Estimates, from a fitted model

# ML-estimated band gap [eV]; ML-estimated modulus of compression [GPa]; ML-estimated energy of formation [eV/atom]; ML-estimated static dielectric constant; ML-estimated thermal conductivity [W/(cm K)]
TeHg₀.₂Pb₀.₈: 0.27 40.9 -0.31 182 0.0079
Na₄Cd₃Sn₄SeS₁₂: 2.5 25.6 -0.8 9.1 0.0106
Sr₃Tl₆Si₃W₂S₁₆: 2.2 29.5 -1.0 20.0 0.00500
Na₈SiS₆: 3.4 31.1 -1.3 8.3 0.0147
La6Al2Si0.85Ge0.15S14 (P3): 2.9 64 -2.0 16.1 0.0130
Mn₀.₄Zn₀.₆GeN₂: 2.7 172 -0.39 10.5 0.116
Ga2HgO4: 3.0 160 -1.7 11.8 0.0425
Cs2SnS3: 3.0 15.7 -1.2 7.6 0.0076